YTaSeS<sub>3</sub> (space group P-1); ML-r²SCAN + spin-orbit coupling; VB spin splitting 0.0 meV